formula  symmetry  method  remark  highest-frequency Γ mode without LO–TO splitting [cm⁻¹]
hafnium magnesium beryllium oxide Hf12MgBe7O32  P-1, triclinic  ML-r2SCAN meta-GGA  without LO-TO splitting  887